Approximate values from a learned model for materials that may not exist

With ML-r²SCAN+rVV10, we obtain for Tl2Hg3S6 in C2/m an E$_{coh}$ (SOC) of 2.37 eV atom⁻¹.
Calculations on Ba4SnBi4 in P3m1 with ML-r²SCAN+rVV10 yield an E$_{coh}$ (SOC) of 3.16 eV atom⁻¹.
With ML-r²SCAN, we obtain for monoclinic Au4 Hf1 Ni1 in C2/m, No. 12 an E$_{coh}$ (SOC) of 4.47 eV atom⁻¹.
With ML-r²SCAN, we obtain for hexagonal Ba1 Rh1 Zn1 in P-6m2, No. 187 an E$_{coh}$ (SOC) of 3.25 eV atom⁻¹.
With ML-r²SCAN, we obtain for rhombohedral Am6 Hf1 O12 in R-3, No. 148 an E$_{coh}$ (SOC) of 6.20 eV atom⁻¹.
Calculations on tetragonal Ga2 P2 Pr1 Pt7 in I4/mmm, No. 139 with ML-r²SCAN yield an E$_{coh}$ (SOC) of 5.07 eV atom⁻¹.
With ML-r²SCAN, we obtain for Ti2Mn2Ru3W in Pmmn an E$_{coh}$ (SOC) of 5.60 eV atom⁻¹.
With ML-r²SCAN, we obtain for tetragonal Mo2 Pt1 Ti3 in P4/mmm, No. 123 an E$_{coh}$ (SOC) of 5.51 eV atom⁻¹.
With ML-r²SCAN, we obtain for tetragonal Au2 Fe5 Ir1 Sc2 in P4/mbm, No. 127 an E$_{coh}$ (SOC) of 4.71 eV atom⁻¹.
With ML-r²SCAN, we obtain for HfZr2Ni5 in Immm an E$_{coh}$ (SOC) of 5.40 eV atom⁻¹.
With ML-r²SCAN+rVV10, we obtain for orthorhombic Ba1 Ga2 Te4 in Cccm, No. 66 an E$_{coh}$ (SOC) of 3.35 eV atom⁻¹.
Calculations on BaW3Te3 in P63/m with ML-r²SCAN+rVV10 yield an E$_{coh}$ (SOC) of 5.21 eV atom⁻¹.
Calculations on hexagonal Ag12 Cu4 Pd3 Rh1 Zn2 in P-6, No. 174 with ML-r²SCAN yield an E$_{coh}$ (SOC) of 3.26 eV atom⁻¹.
Calculations on rhombohedral Cu1 Ir1 Sr2 in R3m, No. 160 with ML-r²SCAN+rVV10 yield an E$_{coh}$ (SOC) of 3.90 eV atom⁻¹.
With ML-r²SCAN, we obtain for monoclinic Au2 Rh3 Y2 in C2/m, No. 12 an E$_{coh}$ (SOC) of 5.11 eV atom⁻¹.
With ML-r²SCAN, we obtain for AgAl9P4Se8 in C2 an E$_{coh}$ (SOC) of 3.94 eV atom⁻¹.